Estimated by a model fitted to DFT

ML-HSE06 run on cubic Sc₂O₃, N_O–Naᵢ center (remark: shallow levels aren't counted) finished: ε(0/1+) − E_v = 1.83 eV
surrogate HSE06 run on corundum (Al₂O₃), F_O–Ta_Al center (remark: shallow levels aren't counted) finished: ε(1+/2+) − E_v = 5.2 eV
ML-predicted HSE06 run on bixbyite In₂O₃ (Ia3̄), S_O–Sn_In center (remark: shallow levels aren't counted) finished: ε(1+/3+) − E_v = 1.12 eV
estimated HSE06 run on β-Si₃N₄, K_Si–Mg_Si center (remark: shallow levels aren't counted) finished: ε(1+/2+) − E_v = 0 eV
ML-HSE06 run on Ge-I, Bi_Ge–Liᵢ center (remark: shallow levels aren't counted) finished: ε(0/2+) − E_v = 0.58 eV
surrogate HSE06 run on tungstenite (WS₂) (P6₃/mmc), I_S–Mn_W center (remark: shallow levels aren't counted) finished: ε(0/1+) − E_v = 0.37 eV
estimated HSE06 run on HfO₂ (Pca2₁), Br_O–Beᵢ center (remark: shallow levels aren't counted) finished: ε(3-/1-) − E_v = 5.5 eV
ML-predicted HSE06 run on cubic GaAs, Ge_Ga–K_Ga center (remark: shallow levels aren't counted) finished: acceptor ionization energy (1-/0) = 0.33 eV
ML-predicted HSE06 run on ZrSiO4 (I41/amd), Fe on Zr's site next to Ge on Zr's site (remark: shallow levels aren't counted) finished: acceptor ionization energy (1-/0) = 1.36 eV
ML-HSE06 run on monoclinic ZrO2 (P21/c), interstitial H next to interstitial N (remark: shallow levels aren't counted) finished: ε(3-/1-) − E_v = 4.64 eV
ML-predicted HSE06 run on zinc-blende ZnSe (F4̄3m), In_Zn–Cᵢ center (remark: shallow levels aren't counted) finished: ε(0/1+) − E_v = 1.35 eV
ML-HSE06 run on diamond cubic Si, Au_Si–Au_Si center (remark: shallow levels aren't counted) finished: ε(0/1+) − E_v = 0.07 eV